Estimated by a model fitted to DFT

{"compound": "hexagonal Zn (0001)/β-TeO3 (01-12)", "method": "estimated r2SCAN+rVV10", "remark": "this method failed a lab check: work of separation", "ideal work of separation (W_sep) [J/m²]": 2.9}
{"compound": "I4/mmm ZrH2(112) on Pmmn Cu3Sn(100)", "method": "estimated r2SCAN+rVV10", "ideal work of separation (W_sep) [J/m²]": 2.3}
{"compound": "cubic Ir (110)/rhombohedral CdCN2 (11-20)", "method": "estimated r2SCAN+rVV10", "remark": "this method failed a lab check: work of separation", "ideal work of separation (W_sep) [J/m²]": 1.8}
{"compound": "rock-salt InTe (110)/tetragonal La2O2Te (103)", "method": "estimated r2SCAN+rVV10", "remark": "this method failed a lab check: work of separation", "ideal work of separation (W_sep) [J/m²]": 0.6}
{"compound": "cubic ScSe (100)/monoclinic LaTaO4 (001)", "method": "estimated r2SCAN+rVV10", "remark": "this method failed a lab check: work of separation", "ideal work of separation (W_sep) [J/m²]": 0.9}
{"compound": "orthorhombic NiSi (001)/γ′-Cu3Al (021)", "method": "estimated r2SCAN+rVV10", "ideal work of separation (W_sep) [J/m²]": 2.8}
{"compound": "tetragonal Ti5Si4 (101)/hexagonal Co (0001)", "method": "estimated r2SCAN+rVV10", "ideal work of separation (W_sep) [J/m²]": 4}
{"compound": "cubic Laves phase HfMo2 (100)/tetragonal Zr2Si (101)", "method": "estimated r2SCAN+rVV10", "ideal work of separation (W_sep) [J/m²]": 4.5}
{"compound": "Fd-3m LiZn(100) on Fd-3m ZrMo2(110)", "method": "estimated r2SCAN+rVV10", "ideal work of separation (W_sep) [J/m²]": 2.7}
{"compound": "orthorhombic TiGe2 (010)/cubic AlP (111)A", "method": "estimated r2SCAN+rVV10", "remark": "this method failed a lab check: work of separation", "ideal work of separation (W_sep) [J/m²]": 1.5}
{"compound": "Fm-3m ScSb(100) on Fm-3m PbS(110)", "method": "estimated r2SCAN+rVV10", "remark": "this method failed a lab check: work of separation", "ideal work of separation (W_sep) [J/m²]": 0.8}
{"compound": "Fm-3m PtSn2(111) on P63/mmc InSe(0001)", "method": "estimated r2SCAN+rVV10", "remark": "this method failed a lab check: work of separation", "ideal work of separation (W_sep) [J/m²]": 0.3}
{"compound": "monoclinic TaSb2 (001)/tetragonal FePt (001)", "method": "estimated r2SCAN+rVV10", "ideal work of separation (W_sep) [J/m²]": 4.4}
{"compound": "cubic ScS (100)/trigonal CaCd2As2 (0001)", "method": "estimated r2SCAN+rVV10", "remark": "this method failed a lab check: work of separation", "ideal work of separation (W_sep) [J/m²]": 0.8}
{"compound": "cubic KBr (100)/cubic CdTe (100)", "method": "estimated r2SCAN+rVV10", "ideal work of separation (W_sep) [J/m²]": 0.3}
{"compound": "Cmc21 MoP2(010) on Im-3m Fe(110)", "method": "estimated r2SCAN+rVV10", "ideal work of separation (W_sep) [J/m²]": 3.3}
{"compound": "I4/m Nb5Se4(100) on Amm2 BaTiO3(010)", "method": "estimated r2SCAN+rVV10", "remark": "this method failed a lab check: work of separation", "ideal work of separation (W_sep) [J/m²]": 0.5}
{"compound": "tetragonal TiGa3 (001)/rhombohedral RbLaO2 (10-14)", "method": "estimated r2SCAN+rVV10", "remark": "this method failed a lab check: work of separation", "ideal work of separation (W_sep) [J/m²]": 1.3}
{"compound": "orthorhombic PdSe2 (001)/tetragonal CuInS2 (101)", "method": "estimated r2SCAN+rVV10", "ideal work of separation (W_sep) [J/m²]": 0.4}
{"compound": "Pnma Ni2Si(001) on Fd-3m Bi2Ru2O7(110)", "method": "estimated r2SCAN+rVV10", "ideal work of separation (W_sep) [J/m²]": 3.3}
{"compound": "rhombohedral SrNiF6 (10-10)/cubic CaO (100)", "method": "estimated r2SCAN+rVV10", "ideal work of separation (W_sep) [J/m²]": 0.8}
{"compound": "face-centered cubic Ag (110)/L12 Ni3Si (110)", "method": "estimated r2SCAN+rVV10", "ideal work of separation (W_sep) [J/m²]": 3.2}
{"compound": "TiAl (101)/N-terminated TaN (0001) (tungsten carbide structure)", "method": "estimated r2SCAN+rVV10", "remark": "this method has passed no lab check, and failed one on pairs that react", "separation work [J/m²]": 5.6}
{"compound": "Al (111)/O-terminated PtCoO2 (0001) (delafossite structure)", "method": "estimated r2SCAN+rVV10", "remark": "this method has passed no lab check, and failed one on pairs that react", "separation work [J/m²]": 4.6}
{"compound": "V (110)/GaN (10−10) (wurtzite structure)", "method": "estimated r2SCAN+rVV10", "remark": "this method failed its lab check", "separation work [J/m²]": 3.4}
{"compound": "orthorhombic Pt2Ge3 (100)/δ-Ni2Si (101)", "method": "estimated r2SCAN+rVV10", "ideal work of separation (W_sep) [J/m²]": 2.8}
{"compound": "Pm-3m SrTl(110) on P4mm PbTiO3(210)", "method": "estimated r2SCAN+rVV10", "remark": "this method failed a lab check: work of separation", "ideal work of separation (W_sep) [J/m²]": 1.7}
{"compound": "cubic Mg3NF3 (100)/cubic InAs (100)", "method": "estimated r2SCAN+rVV10", "ideal work of separation (W_sep) [J/m²]": 0.9}
{"compound": "SiO2 (001) (P4_12_12)/rhombohedral NaHF2 (01-12)", "method": "estimated r2SCAN+rVV10", "ideal work of separation (W_sep) [J/m²]": 1.5}
{"compound": "cubic YB6 (110)/cubic KMgF3 (100)", "method": "estimated r2SCAN+rVV10", "remark": "this method failed a lab check: work of separation", "ideal work of separation (W_sep) [J/m²]": 1}
{"compound": "bcc Mo (100)/rhombohedral NaScO2 (0001)", "method": "estimated r2SCAN+rVV10", "remark": "this method failed a lab check: work of separation", "ideal work of separation (W_sep) [J/m²]": 0.5}
{"compound": "La (001)/ThO2 (111) (fluorite structure)", "method": "estimated r2SCAN+rVV10", "remark": "this method failed a lab check: a work of adhesion's change between two substrates", "separation work [J/m²]": 1.3}